Machine-learning estimates, not calculations

formula & system & theory & remark & transition level (0/−2) below Ec [eV] \\
\hline
anatase (TiO2) & La_Ti-Y_Ti & ML-HSE06 & shallow levels aren't counted & 2.46 \\